# A fitted model's guesses for known or invented materials (not simulated directly)

ML-r²SCAN run on crystalline WTaC₂/amorphous HfO₂, with 7 O/nm² at the interface (remark: a learned potential made the glass; this method failed a lab check) finished: effective workfunction Φ_eff = 4.3 eV
ML-r²SCAN run on HfRh/amorphous ZrO₂ (remark: a learned potential made the glass; this method failed a lab check) finished: effective workfunction Φ_eff = 3.8 eV